These calculated values have been blurred a little, so none is exact.

As for phosphorus replacing silicon at site 3 (surrounded by 4 Ti and 2 Si) in atomic plane 1 of sample 7 of an amorphous Ti0.50Si0.50 contact on silicon, the shift of the electron barrier with approximate r²SCAN (VASP, relaxed) comes out at -0.10 eV.
Within the approximate r2SCAN approximation, the unrelaxed work of separation for largely disordered LaZr/a-Al2O3, with 4.5 interfacial O atoms per nm² (remark: a learned potential made the glass) takes the value 3.3 J/m².
We consider substitutional Te on Ge or Si sites at the Ge/Si(110) interface (sheet concentration of 1.59×10¹⁴ atoms/cm²), for which the approximate HSE06 segregation energy (from the interior of Si) is -0.25 eV.
Modelling HfS3 on InSe with approximate r²SCAN+rVV10 with HSE06 band edges, one finds that the electron barrier from the lower sheet into the upper is about -0.26 eV.
